Approximate values from a learned model for real and hypothetical materials

Calculations on a-SiYO<sub>x</sub>N<sub>y</sub> (Si:Y = 81:19, O:N = 60:40) with ML-HSE06 (remark: a learned potential made the glass) yield a predicted energy gap including band tails of 4.5 eV.